These calculated values have been blurred a little, so none is exact

crystal & system & method & remark & result \\
\hline
monoclinic HfO2 & Si on Hf's site next to W on Hf's site & approximate HSE06 & - & fixed-charge binding energy for Si_Hf(-1) + W_Hf(-1) → Si_Hf–W_Hf(-2) -0.05 eV \\
wurtzite GaN & As_N-F_i complex & approximate HSE06 & the host may rearrange around As_N–F_i(+1); As_N–F_i can rearrange into a lower defect; F_i can rearrange into a lower defect & fixed-charge binding energy for As_N(0) + F_i(+1) → As_N–F_i(+1) 2 eV \\